Neither calculated nor measured, every value below is a machine-learned model's estimate of what the named method would find. Some random noise has been added.

Within the ML-r2SCAN approximation, the work of adhesion (energy per area to part the interface into relaxed surfaces, leaving the impurity where the energy is lower) for an overlayer of Ni(111) on LiTaO3(11-20) with H at a dose of 1.1e15 cm^-2 at the buried interface (remark: not checked against measurements) takes the value 0.1 J/m2.
Using ML-r2SCAN, we find that the interfacial work of separation for Rh(001) on MgGa2O4(001) with Ti at an areal density of 8.7 nm^-2 where the two meet (remark: not checked against measurements) is 3.04 J/m2.
Method: ML-r2SCAN+rVV10; property: separation energy per unit area (after relaxation, impurity kept on the side that minimizes the energy); structure: an overlayer of Na(110) on baddeleyite-type ZrO2(111) with Mg at 14.2 atoms per nm² at the buried interface (remark: this method failed a lab check: a work of adhesion's change between two substrates); value: 0.6 J/m2.
Modelling IrO2(101) covered first with Mg at a dose of 1.3e15 cm^-2 and then with Au(001) (remark: not checked against measurements) with ML-r2SCAN, one finds that the relaxed adhesion energy (work per area to split the interface, minimized over which surface keeps the impurity) is about 2.7 J/m2.
[ML-r2SCAN+rVV10] The relaxed film-substrate work of separation for an interface holding 6.7 atoms/nm² of B between Rh(111) and Sr2TiO4(001) (remark: this method failed a lab check: a work of adhesion's change between two substrates) is about 2.86 J/m2.
The impurity-modified work of separation obtained with ML-r2SCAN+rVV10 for a film of Cu(111) on LaGaO3(100) with 1.0e15 F atoms per square centimetre at the interface (remark: this method failed a lab check: a work of adhesion's change between two substrates) is 1.5 J/m2.
The ML-r2SCAN value of the impurity-modified work of separation for a film of Pt(111) on B-terminated TiB2(0001) with 1.8 atoms of C per square nanometre at the interface (remark: not checked against measurements) is 2.5 J/m2.
The ML-r2SCAN+rVV10 result for the work of separation (relaxed, with the impurity staying on whichever surface gives the lower energy) of the Re(0001)-on-MoSi2(001) interface carrying 0.59 ML of Mg (remark: this method has passed no lab check, and failed one on pairs that react) is 2.8 J/m2.
For an interface holding Ti at a coverage of 1.00 ML between Ca(111) and Sc2O3(110) (remark: this method failed a lab check: a work of adhesion's change between two substrates), the ML-r2SCAN+rVV10 film-substrate work of separation (including relaxation, with the impurity remaining on the surface where it is more stable) is 1.57 J/m2.
